crystal & symmetry & theory & fraction of daylight transmitted by a 10-nm-thick film [%] \\
\hline
tetragonal Sr2ScIn & P4/mmm & ML-r2SCAN meta-GGA & 43 \\
monoclinic Ni7MoBi2Sb2 & C2/m & ML-r2SCAN meta-GGA & 21 \\
tetragonal Mg5Cu4Zn & P4/mmm & ML-r2SCAN meta-GGA & 20 \\
Sr2Ba3Al4Sn & P-4m2 & ML-r2SCAN meta-GGA & 30 \\
La2ErGaPt6Au2 & P4/nmm & ML-r2SCAN meta-GGA & 23 \\
Sr3Ca3Ga6Cu4 & Immm & ML-r2SCAN meta-GGA & 37 \\
triclinic BiPdRu3Rh3Au & P-1 & ML-r2SCAN meta-GGA & 12 \\
monoclinic Sc2Ti18C6N9 & C2/m & ML-r2SCAN meta-GGA & 30 \\